These calculated values have been blurred a little, so none is exact

α-Al2O3, C on Al's site next to Ge on Al's site by approximate HSE06 => ε(+1/0) referenced to the valence band edge 4.68 eV
HfZrO4, Pt atom at an interstitial site, q = 0, ordered ferroelectric by approximate HSE06 => rate-limiting migration barrier (along [1 0 0]) 0.47 eV
wurtzite GaN (P63mc), O_N-Sc_Ga pair by approximate HSE06 => binding energy with the Fermi level at mid-gap -0.01 eV
polar orthorhombic HfO2, nearest-neighbour configuration of a single Y atom replacing Hf and Al occupying one Hf site by approximate HSE06 => binding energy (positive if they attract) (between neutral defects) 0.95 eV